# Estimates from a network trained on simulations for possibly hypothetical materials

V2S (C2/m) / ML-DFT-r2SCAN / product of resistivity and electron mean free path along the most favourable axis 22.3 ×10⁻¹⁶ Ω m²
SrFe$_{2}$C$_{3}$ (Cmcm) / ML-DFT-r2SCAN / product of resistivity and electron mean free path along the most favourable axis 169 ×10⁻¹⁶ Ω m²
PtIn$_{2}$Te$_{5}$ (P6$_{3}$mc) / ML-r2SCAN+rVV10 / product of resistivity and electron mean free path along the most favourable axis 74 ×10⁻¹⁶ Ω m²
MgZr$_{3}$Ge (Cmcm) / ML-DFT-r2SCAN / product of resistivity and electron mean free path along the most favourable axis 13.5 ×10⁻¹⁶ Ω m²
Hf2Ru5GeY2 (P4/mbm) / ML-DFT-r2SCAN / product of resistivity and electron mean free path along the most favourable axis 12.1 ×10⁻¹⁶ Ω m²
Ca$_{5}$AuPd$_{4}$ (P4/mmm) / ML-DFT-r2SCAN / product of resistivity and electron mean free path along the most favourable axis 18.2 ×10⁻¹⁶ Ω m²
VWCu$_{2}$ (Immm) / ML-DFT-r2SCAN / product of resistivity and electron mean free path along the most favourable axis 7.4 ×10⁻¹⁶ Ω m²
La4YCr5 (P4/mmm) / ML-DFT-r2SCAN / product of resistivity and electron mean free path along the most favourable axis 16.5 ×10⁻¹⁶ Ω m²
Sr$_{8}$NiPt$_{2}$ (C2/m) / ML-DFT-r2SCAN / product of resistivity and electron mean free path along the most favourable axis 37.1 ×10⁻¹⁶ Ω m²
ScRh$_{3}$O$_{2}$ (C2/m) / ML-DFT-r2SCAN / product of resistivity and electron mean free path along the most favourable axis 9.9 ×10⁻¹⁶ Ω m²
Ti4CrN2 (Cmcm) / ML-DFT-r2SCAN / product of resistivity and electron mean free path along the most favourable axis 13.1 ×10⁻¹⁶ Ω m²
O$_{8}$W$_{5}$ (R-3m) / ML-DFT-r2SCAN / product of resistivity and electron mean free path along the most favourable axis 57.2 ×10⁻¹⁶ Ω m²